Properties predicted by machine learning for known or invented materials (not calculations)

We ran ML-r2SCAN meta-GGA on monoclinic NiZn₂Se₃ [Cc, No. 9] and found that its hole mass is 1.07 m_e.
We ran ML-r²SCAN+rVV10 on monoclinic Sr₆TeSe₃S₂ [C2/m, No. 12] and found that its hole mass is 0.76 m_e.
We ran ML-r²SCAN+rVV10 on Sn3W(PO4)6 [I41/a] and found that its hole mass is 18.2 m_e.
We ran ML-r²SCAN+rVV10 on orthorhombic NbH₂₁C₂₉N₆Cl₂O₈ [Pmn2₁, No. 31] and found that its hole mass is 6.8 m_e.
We ran ML-r2SCAN meta-GGA on CaScSiO4F [P212121] and found that its hole mass is 5.4 m_e.
When Sn4W7S14Cl8 [P321] is calculated with ML-r²SCAN+rVV10, the hole mass is 1.31 m_e.
We ran ML-r²SCAN+U on monoclinic Ti₃NbFeBO₁₁ [P2₁, No. 4] and found that its hole mass is 35 m_e.
We ran ML-r²SCAN+U on cubic Rb₂TlCrF₆ [Fm-3m, No. 225] and found that its hole mass is 10.1 m_e.
We ran ML-r²SCAN+rVV10 on orthorhombic Sr₂SmInTe₅ [Cmc2₁, No. 36] and found that its hole mass is 0.72 m_e.
When Rb2O [P-3m1] is calculated with ML-r²SCAN+U, the hole mass is 5.3 m_e.
When triclinic C₁₀H₁₄N₃NaO₅S [P-1, No. 2] is calculated with ML-r²SCAN+rVV10, the hole mass is 11.5 m_e.
We ran ML-r²SCAN+U on MgSrP2O7 [C2] and found that its hole mass is 4.2 m_e.